Estimated by a model fitted to DFT

compound & theory & remark & result \\
\hline
Fd-3m Si(100) on P212121 As2O5(100) & ML-predicted r²SCAN+rVV10 & - & work of separation (WoS) 2.9 J/m2 \\
P6/mmm YCo₅(11-21)/P-3m1 Ta₂C(0001) & ML-predicted r²SCAN+rVV10 & - & work of separation (WoS) 4.77 J/m2 \\
R-3c LaAlO₃(01-12)/P4₂/nmc ZrO₂(001) & ML-predicted r²SCAN+rVV10 & - & work of separation (WoS) 1.93 J/m2 \\
R-3m Y₂C(0001)/P4/mmm PdHg(111) & ML-predicted r²SCAN+rVV10 & - & work of separation (WoS) 2.96 J/m2 \\
Fm-3m HoAs(100)/I23 Bi₁₂GeO₂₀(110) & ML-predicted r²SCAN+rVV10 & this method failed a lab check: work of separation & work of separation (WoS) 1.04 J/m2 \\
La(111) on Ta2O5(111) (B-type pentoxide structure) & ML-predicted r²SCAN+rVV10 & this method failed a lab check: a work of adhesion's change between two substrates & interfacial cleavage energy 2.04 J/m2 \\
Pnma ZrGe(001)/P6₃/mcm Hf₅Ge₃(0001) & ML-predicted r²SCAN+rVV10 & - & work of separation (WoS) 3.15 J/m2 \\
P6₃/mmc Co(10-10)/F-43m GaSb(110) & ML-predicted r²SCAN+rVV10 & this method failed a lab check: work of separation & work of separation (WoS) 2.06 J/m2 \\
Fm-3m Cu(100)/P6₄22 TaSi₂(0001) & ML-predicted r²SCAN+rVV10 & - & work of separation (WoS) 3.51 J/m2 \\
P4/nmm LaCuOSe(100) on I4/mmm Bi2O2Te(103) & ML-predicted r²SCAN+rVV10 & - & work of separation (WoS) 0.81 J/m2 \\
Pt(111) bonded to Sr₂TiO₄(001) & ML-predicted r²SCAN+rVV10 & this method failed a lab check: a work of adhesion's change between two substrates & interfacial cleavage energy 1.18 J/m2 \\
Fm-3m Ni(111) on Fm-3m HfC(100) & ML-predicted r²SCAN+rVV10 & - & work of separation (WoS) 2.83 J/m2 \\